Learned estimates of DFT results for real and hypothetical materials:

When YAu4SbAl2 (I4/mmm) is calculated with ML-r2SCAN, the heat of formation is -0.48 eV per atom.
We ran ML-r2SCAN on La6Ta4Zn2In3N17 (P4/nbm) and found that its heat of formation is -1.13 eV per atom.
When Y2Co3Al9 (C2/c) is calculated with ML-r2SCAN, the heat of formation is -0.53 eV per atom.
When Ba6Ti2Cu (C2/m) is calculated with ML-r²SCAN+rVV10, the heat of formation is 0.14 eV per atom.
When Sr3O7Sn4 (C2/m) is calculated with ML-r²SCAN+rVV10, the heat of formation is -2.15 eV per atom.
We ran ML-r2SCAN on Si5Bi (Cmmm) and found that its heat of formation is 0.22 eV per atom.
We ran ML-r²SCAN+rVV10 on BiCuCl4 (P21/c) and found that its heat of formation is -0.97 eV per atom.
When CuHg2AlTe4 (I-4) is calculated with ML-r2SCAN, the heat of formation is -0.31 eV per atom.
We ran ML-r2SCAN on BaSnS2 (P21/c) and found that its heat of formation is -1.49 eV per atom.
When Li2CuSe2 (R3) is calculated with ML-r2SCAN, the heat of formation is -0.83 eV per atom.
When AgAs3 (I-42d) is calculated with ML-r²SCAN+rVV10, the heat of formation is 0.13 eV per atom.
We ran ML-r²SCAN+rVV10 on PbGeAs2 (I-42d) and found that its heat of formation is 0.06 eV per atom.
We ran ML-r2SCAN on CrNi12Ga3 (P4/mmm) and found that its heat of formation is -0.19 eV per atom.
We ran ML-r²SCAN+U on LiMnMoF6 (P-31c) and found that its heat of formation is -2.94 eV per atom.
We ran ML-r2SCAN on Ba2CuAuO4 (P4/mmm) and found that its heat of formation is -1.76 eV per atom.
When Be3Zn8In3C10 (P4/mmm) is calculated with ML-r2SCAN, the heat of formation is 0.18 eV per atom.
When Sr2AgZn3 (Cm) is calculated with ML-r2SCAN, the heat of formation is -0.25 eV per atom.
We ran ML-r2SCAN on Cu2InAlSe4 (I-42m) and found that its heat of formation is -0.65 eV per atom.
We ran ML-HSE06 on Na2HgSnS4 (I-4) and found that its heat of formation is -0.75 eV per atom.
We ran ML-r2SCAN on BaMg3Si2 (C2/m) and found that its heat of formation is -0.31 eV per atom.
We ran ML-r2SCAN on Hf5MnC6 (P-62m) and found that its heat of formation is -0.80 eV per atom.
We ran ML-r2SCAN on KNa3Ta4N8 (P3m1) and found that its heat of formation is -1.02 eV per atom.
When ScRh3B (Pm-3m) is calculated with ML-PBEsol, the heat of formation is -0.76 eV per atom.
When Ni6RuGa (Fmmm) is calculated with ML-r2SCAN, the heat of formation is -0.06 eV per atom.
When LaMgTe2 (R-3m) is calculated with ML-r2SCAN, the heat of formation is -1.35 eV per atom.
We ran ML-r²SCAN+rVV10 on RbCuWS4 (I-4) and found that its heat of formation is -0.78 eV per atom.
When ScAgZn11 (C2/m) is calculated with ML-r2SCAN, the heat of formation is -0.14 eV per atom.
When FrThF5 (Pbcm) is calculated with ML-r2SCAN, the heat of formation is -3.92 eV per atom.
We ran ML-r2SCAN on Hf3Si24Mo11RuPt5 (P1) and found that its heat of formation is -0.53 eV per atom.
When Sr3HgTe4 (P-43m) is calculated with ML-r2SCAN, the heat of formation is -1.29 eV per atom.
We ran ML-r²SCAN+rVV10 on CaPt2In7 (I4/mmm) and found that its heat of formation is -0.53 eV per atom.
We ran ML-r2SCAN on ArCrAg3Se6 (P3m1) and found that its heat of formation is -0.21 eV per atom.